Estimates for ideal, clean interfaces

Pmn21 Ag3PSe4(010) on R-3m TlErS2(0001)
functional: ML-estimated r²SCAN+rVV10
work of interfacial separation: 0.3 J m⁻²

P42/mnm IrO2(110) on Pm-3m CoGa(111)
functional: ML-estimated r²SCAN+rVV10
work of interfacial separation: 3 J m⁻²

I4/mmm In(110) on Pm-3m KZnF3(100)
functional: ML-estimated r²SCAN+rVV10
remark: this method failed a lab check: work of separation
work of interfacial separation: 0.5 J m⁻²

tetragonal BaTiO3(210) with a hexagonal SrAgP(10-10) overlayer
functional: ML-estimated r²SCAN+rVV10
work of interfacial separation: 1 J m⁻²